{"compound": "Zr5BiP2", "space_group": "I4/mcm", "method": "ML-r²SCAN", "states at the Fermi level [per eV per atom]": 0.448}